Output of a DFT surrogate (not simulated directly):

Compound; Symmetry; System; Functional; Formation energy [eV]
MnBaSiO₅; P1̄, no. 2; V_{O}⁰, under oxygen-rich conditions; ML-r²SCAN; 2.1